| formula | space group | theory | solar absorptance of an opaque sample [%] |
|---|---|---|---|
| Y6BSe5 | C2/m | ML-DFT-r2SCAN | 59.3 |